These calculated values have been blurred a little, so none is exact

At the approximate HSE06 hybrid DFT level, Ca migration by the vacancy mechanism in GaN (P63mc) (wurtzite, on Ga's site, paired with a vacancy of Ga, charge -4) (remark: The guest and the vacancy have formal charges of one sign, so they may repel, and be kept together only by the definition) shows a migration barrier within the (0 0 1) plane of 2.73 eV. At the approximate HSE06 hybrid DFT level, P migration by the interstitial mechanism in SiC (P63mc) (4H, charge +3) shows a migration barrier within the (0 0 1) plane of 1.53 eV.